Calculated results with some random noise added

crystal; space group; system; theory; pair binding energy at total charge -1 [eV]
zinc-blende GaAs; F-43m; nearest-neighbour pair of an interstitial H atom and a single Ga atom replacing As; approximate HSE06; 1.82